Estimates, from a fitted model

For each compound: ML-estimated low-frequency dielectric constant; ML-estimated incompressibility [GPa]; ML-estimated melting point [K]; ML-estimated mean atomic volume [Å³/atom]; ML-estimated band gap energy [eV]
C1 Rb2 S4 Sn1 is 10 16 762 28 2.73
Ag3 O4 Ta1 is 14 90 1237 14.2 2.02
Y0.59VBi0.41O4 is 22 120 1592 13.5 2.68
Be1 H1 O5 Si1 Tm1 is 9 140 1569 9.5 7.04
Bi1 Ga3 O6 is 17 110 1530 12.4 3.07
S2 Se1 is 7.0 11 401 26 2.21
Ho1 O6 P1 Pb2 is 31 75 1493 14.7 3.60
Na0.25Li0.75MgAsO4 is 7.8 80 1413 11.1 5.62
Ca3Mo0.99W0.01O6 is 19 120 2253 12.9 2.96
As2 Mg1 (space group P2_1/c) is 13 42 1037 24 1.48
Cs1 La1 O7 Ta2 is 53 79 1881 15.5 3.84
Co3 Fe2 O20 Re4 is 9 66 1195 14.0 2.01
Li2 O4 Ti1 Zn1 is 11 90 1477 10.5 4.07
Ba1 H2 O4 Sn1 is 11 65 1225 12.5 4.02
Ag1.4925Tl0.4975Te is 27 37 867 26 0.54
Gd0.9Y0.1AlO3 is 18 200 2217 10.5 7.08
BaHfTi3O9 is 38 130 1967 12.9 3.35
Al1 Cu3 O9 Rh1 Sr3 is 13 110 1647 12.7 1.30
Hf0.58Ti0.42PbO3 is 300 100 1556 13.6 3.60
C3 Rb1 is 5.4 24 1036 21 4.14
Mg1 O6 Sn1 Y2 is 15 160 2363 12.1 5.03
As3 La1 S12 Sr3 is 11 34 1091 25 2.51
Li2.82K0.3PS4 is 7.8 32 996 19.9 3.67
O9 Se1 Ti2 Y2 (space group C2/m) is 20 120 1662 12.7 3.48
Ba2 O7 Ti2 Zn1 is 23 100 1687 14.2 3.96
O14 Sb3 Sm3 Zn2 is 16 160 1840 12.5 4.06
Al4 Ba1 O12 V2 is 9 100 1618 11.9 3.27
Sc1 Sm1 Te3 is 22 49 1638 30 0.39
Bi1 Ca1 Ga1 O4 (space group I4/mmm) is 19 71 1441 14.6 3.11
Ba1 Hf1 S9 Ti3 is 38 49 1492 22 0.80
Eu4Se3N2 (space group C2/c) is 16 74 1715 23 1.17
O7 Sc2 Ti2 is 52 200 2031 11.1 3.55